These calculated values have been blurred a little, so none is exact.

If you need the energy of an interstitial in bulk Ge relative to the main interface site for F_i at the Ge/Si(001) heterointerface (1.69×10¹⁴ per cm²), approximate r2SCAN gives 0.02 eV.
Our approximate HSE06 estimate of the E(Al site, bulk AlAs) − E(main interface site) for Cd in place of Al or Ga at the interface of AlAs on GaAs(001) (1.56×10¹⁴ per cm²) is 0.08 eV.
With the approximate HSE06 functional, the energy of an interstitial in bulk Si relative to the main interface site for O_i at the Ge/Si(111) heterointerface (1.95×10¹⁴ per cm²) works out to 0.00 eV.
According to approximate HSE06, the energy difference ΔE for Si-site substitution in the first Si<sub>0.75</sub>Ge<sub>0.25</sub> atomic layer, measured from the main interface site for Be_Ge or Be_Si at the Si<sub>0.75</sub>Ge<sub>0.25</sub>/Si(001) interface (1.69×10¹⁴ per cm²) (remark: the alloy is an ordered stand-in) equals 0.09 eV.
If you need the energy difference ΔE for N-site substitution in the first Al<sub>0.25</sub>Ga<sub>0.75</sub>N atomic layer, measured from the main interface site for interfacial N-site As in the Al<sub>0.25</sub>Ga<sub>0.75</sub>N/GaN(0001) heterostructure (2.85×10¹⁴ per cm²), approximate r2SCAN gives about 0.1 eV.
Question: For Bi_Ge or Bi_Si at the Si<sub>0.75</sub>Ge<sub>0.25</sub>/Si(001) interface (1.69×10¹⁴ per cm²) (remark: the alloy is an ordered stand-in), what is the site energy w.r.t. the main interface site (substitutional, bulk-like Si) in approximate HSE06? Answer: 0.0 eV.
For the substitutional impurity energy on the germanium site in the second atomic plane of Si<sub>0.5</sub>Ge<sub>0.5</sub>, referenced to the principal interface site of substitutional Se on Ge or Si sites at the Si<sub>0.5</sub>Ge<sub>0.5</sub>/Ge(001) interface (1.55×10¹⁴ per cm²) (remark: the alloy is an ordered stand-in), approximate HSE06 yields about 0.0 eV.
The entry for Pb substituting for Ge or Si at the Ge/Si(111) heterointerface (1.95×10¹⁴ per cm²) records the approximate r2SCAN ΔE vs. main interface site (Si site, atomic layer 1 of Si) as 0.0 eV.
[approximate HSE06] The energy difference ΔE for Ga-site substitution in the first Al<sub>0.5</sub>Ga<sub>0.5</sub>As atomic layer, measured from the main interface site for substitutional Ge on the Al or Ga site at the Al<sub>0.5</sub>Ga<sub>0.5</sub>As/GaAs(001) heterointerface (1.56×10¹⁴ per cm²) is 0.01 eV.
This section concerns interfacial As-site P in the AlAs/GaAs(001) heterostructure (1.56×10¹⁴ per cm²), whose energy at the As site in the seventh atomic layer of GaAs relative to the main interface site in approximate r2SCAN is about 0.1 eV.
Evaluating the E(Ga site, bulk GaAs) − E(main interface site) for substitutional Fe on the Ga or In site at the In<sub>0.25</sub>Ga<sub>0.75</sub>As/GaAs(001) heterointerface (1.56×10¹⁴ per cm²) with approximate r2SCAN gives 0.1 eV.
Estimated substitutional impurity energy on the germanium site in the second atomic plane of Si<sub>0.25</sub>Ge<sub>0.75</sub>, referenced to the principal interface site for substitutional Bi on Ge or Si sites at the Ge/Si<sub>0.25</sub>Ge<sub>0.75</sub>(001) interface (1.59×10¹⁴ per cm²) (remark: the alloy is an ordered stand-in) (approximate r2SCAN): -0.02 eV.
Method: approximate HSE06; property: ΔE vs. main interface site (Ge site, atomic layer 1 of Ge); structure: substitutional Sn on the Ge site at the GaAs/Ge(001) interface (1.55×10¹⁴ per cm²); value: about -0.03 eV.
The approximate r2SCAN energy to move the impurity from the main interface site to the As site in the fourth atomic layer of GaAs for interfacial As-site C in the In<sub>0.25</sub>Ga<sub>0.75</sub>As/GaAs(001) heterostructure (1.56×10¹⁴ per cm²) is 0.11 eV.
Based on approximate r2SCAN, the E(Ga site, 8th atomic layer of GaAs) − E(main interface site) for substitutional Be on the Al or Ga site at the AlAs/GaAs(001) heterointerface (1.56×10¹⁴ per cm²) is estimated at about -0.08 eV.
